Machine-learning estimates, not calculations

- R-3m Ba3V2O8(01-12) covered by I4/mcm Cr5B3(101): ML-estimated r2SCAN+rVV10 (remark: this method failed a lab check: work of separation) work of separation 1.57 J/m²
- I4/mmm Ba3In2O6(001) covered by Cmcm ZrSi2(010): ML-estimated r2SCAN+rVV10 (remark: this method failed a lab check: work of separation) work of separation 1.74 J/m²
- Fm-3m ScS(100) on P42/n Hf3Ge(100): ML-estimated r2SCAN+rVV10 work of separation 2.25 J/m²
- R-3m LaCuO2(11-20) covered by Fm-3m PbSe(100): ML-estimated r2SCAN+rVV10 work of separation 0.62 J/m²
- Pm-3m PrMg(100) covered by C2/m Ni3Sn4(100): ML-estimated r2SCAN+rVV10 work of separation 2.94 J/m²
- Fm-3m Ir(100) covered by Pm-3m YPd3(111): ML-estimated r2SCAN+rVV10 work of separation 4.13 J/m²
- I4/mmm K2HgO2(001) covered by Pnma ZrGe(010): ML-estimated r2SCAN+rVV10 (remark: this method failed a lab check: work of separation) work of separation 0.46 J/m²
- P4/mmm FePt(001) covered by C2/m TaSb2(20-1): ML-estimated r2SCAN+rVV10 work of separation 2.95 J/m²
- P6/mmm YCu5(10-10) covered by Fm-3m TaC(100): ML-estimated r2SCAN+rVV10 work of separation 2.63 J/m²
- Pnma BaI2(100) covered by Pm-3m PbTiO3(100): ML-estimated r2SCAN+rVV10 work of separation 0.36 J/m²
- P2_1/c Co2Al9(101) covered by P2_1/m MoTe2(001): ML-estimated r2SCAN+rVV10 work of separation 1.31 J/m²
- P4/mmm TiAl(110) covered by Fm-3m Al(100): ML-estimated r2SCAN+rVV10 work of separation 3.44 J/m²